At the ML-r²SCAN level, Mg4IrPtSi2 in P-6m2 shows a visible light transmittance of a 10 nm film of 29.7 %.

At the ML-r²SCAN level, ZrIrZn2 in P4/mmm shows a visible light transmittance of a 10 nm film of 22.6 %.

According to ML-r²SCAN, Sc3PtGa5 in Amm2 has a visible light transmittance of a 10 nm film of 18.5 %.

At the ML-r²SCAN level, SrNiC in P42/mmc shows a visible light transmittance of a 10 nm film of 43.0 %.

At the ML-r²SCAN level, Sc5GeSe2S2 in I4/m shows a visible light transmittance of a 10 nm film of 46.5 %.

At the ML-r²SCAN level, Er2CdIn2Pb in I-4m2 shows a visible light transmittance of a 10 nm film of 18.3 %.

According to ML-r²SCAN, Mg6NiPt2 in P-3m1 has a visible light transmittance of a 10 nm film of 28.6 %.

At the ML-r²SCAN level, ScMn2B4 in Immm shows a visible light transmittance of a 10 nm film of 23.1 %.

According to ML-r²SCAN, TlMnTc2O8 in C2/m has a visible light transmittance of a 10 nm film of 90 %.

According to ML-r²SCAN, Mo2Co3Ir3 in P-6m2 has a visible light transmittance of a 10 nm film of 7.51 %.

At the ML-r²SCAN level, Th2MgHf in P4/mmm shows a visible light transmittance of a 10 nm film of 16.9 %.

At the ML-r²SCAN level, LaCeAl3CuBRh5 in Cmcm shows a visible light transmittance of a 10 nm film of 25.2 %.

According to ML-r²SCAN, ZnRh4BaGa2 in P4/mmm has a visible light transmittance of a 10 nm film of 26.5 %.

At the ML-r²SCAN level, Nb5Se8 in P63/mmc shows a visible light transmittance of a 10 nm film of 33.1 %.

According to ML-r²SCAN, Ca3Ag2 in P4/mbm has a visible light transmittance of a 10 nm film of 51.4 %.

According to ML-r²SCAN, Y3Ir2PtAl2Sn in Amm2 has a visible light transmittance of a 10 nm film of 27.8 %.